Estimates, from a fitted model

Columns: ML-estimated fundamental band gap [eV]; ML-estimated static dielectric constant; ML-estimated bulk modulus [gigapascals]; ML-estimated Debye temperature [K]
Te0.003As0.002Pb0.999Se0.999, 0.23, 264, 52, 160
Na3AlRuO7, 1.60, 10.4, 68, 450
WO2.8F0.2, 3.25, 54, 120, 370
Ba9Dy4Ti3O21, 3.71, 23.0, 110, 360
Fe0.95Co0.05I2, 4.44, 7.1, 18, 130
Cs2Cu1.8Ag0.2Sb2Se5, 1.30, 17.1, 21, 150
EuHS3, 1.67, 11.7, 38, 240
RbBa2Nb3O10, 3.26, 53, 90, 380